Machine-learning estimates, not calculations

Calculations on cubic TmAu(111) deposited on hexagonal MoC(11-20) with surrogate r2SCAN+rVV10 yield a work per unit area to separate the interface into two free surfaces of 3.18 J/m2. With surrogate r2SCAN+rVV10, we obtain for Imm2 Cu2SnTe3(010) on Cmcm BaPd(010) a work per unit area to separate the interface into two free surfaces of 1.53 J/m2. With surrogate r2SCAN+rVV10, we obtain for P21/m V2O5(001) on Cmcm KCuO2(110) a work per unit area to separate the interface into two free surfaces of 0.49 J/m2. Calculations on tetragonal Ta3B2(111) deposited on orthorhombic Ni2Si(101) with surrogate r2SCAN+rVV10 yield a work per unit area to separate the interface into two free surfaces of 4.81 J/m2. Calculations on I4/mmm Pt2Si(101) on Pnma SrH2(100) with surrogate r2SCAN+rVV10 (remark: this method failed a lab check: work of separation) yield a work per unit area to separate the interface into two free surfaces of 2.13 J/m2. With surrogate r2SCAN+rVV10, we obtain for P4/nmm LaCuOSe(102) on I4/mmm Sr3Ti2O7(001) a work per unit area to separate the interface into two free surfaces of 0.95 J/m2. Calculations on the Zr-ended SrZrO3(010)/Y(0001) interface with surrogate r2SCAN+rVV10 (remark: this method failed a lab check: a work of adhesion's change between two substrates) yield a reversible work per unit area to separate the interface into two free surfaces of 1.88 J/m2. Calculations on face-centered cubic Pd(100) deposited on cubic LaS(100) with surrogate r2SCAN+rVV10 yield a work per unit area to separate the interface into two free surfaces of 3.05 J/m2. With surrogate r2SCAN+rVV10, we obtain for tetragonal CuInS2(101) deposited on GaSe(0001) [P63/mmc] a work per unit area to separate the interface into two free surfaces of 0.22 J/m2. Calculations on tetragonal ZnSnAs2(110) deposited on orthorhombic ScAlN2(110) [wurtzite (10-10)] with surrogate r2SCAN+rVV10 yield a work per unit area to separate the interface into two free surfaces of 1.1 J/m2. With surrogate r2SCAN+rVV10, we obtain for the rutile-structured SiO2(100)/Re(0001) interface (remark: this method failed a lab check: a work of adhesion's change between two substrates) a reversible work per unit area to separate the interface into two free surfaces of 0.48 J/m2. With surrogate r2SCAN+rVV10, we obtain for cubic SrMg(111) deposited on orthorhombic SrCaSi(100) (remark: this method failed a lab check: work of separation) a work per unit area to separate the interface into two free surfaces of 1.08 J/m2. Calculations on Pm-3m AuZn(111) on Pm-3m TiIr3(100) with surrogate r2SCAN+rVV10 yield a work per unit area to separate the interface into two free surfaces of 3.85 J/m2. With surrogate r2SCAN+rVV10, we obtain for hexagonal TiB2(0001) deposited on cubic ThN(100) a work per unit area to separate the interface into two free surfaces of 3.61 J/m2. With surrogate r2SCAN+rVV10, we obtain for the CoSi2(111)/Sc(0001) interface (remark: this method has passed no lab check, and failed one on pairs that react) a reversible work per unit area to separate the interface into two free surfaces of 3.93 J/m2. With surrogate r2SCAN+rVV10, we obtain for body-centered cubic Nb(100) deposited on α-Th(110) a work per unit area to separate the interface into two free surfaces of 3.01 J/m2.